Machine-learning estimates, not calculations

compound & space group & system & functional & result \\
\hline
4H-SiC & - & Sn at a site normally held by C immediately neighbouring the F_C substitutional defect & ML-predicted HSE06 & binding energy at E_F = the valence band's top 0.02 eV \\
θ-Al2O3 & C2/m & P occupying one Al site and one As atom in place of a host Al atom on neighbouring sites & surrogate HSE06 & neutral-state association energy 0.67 eV \\
zircon-type HfSiO4 & - & single Na interstitial as a nearest neighbour of the Si monovacancy & ML-estimated HSE06 & binding energy (Fermi level at mid-gap) 4.11 eV \\
c-Si & - & P_Si-Na_i complex & surrogate HSE06 & binding energy with pair and constituents neutral 0.07 eV \\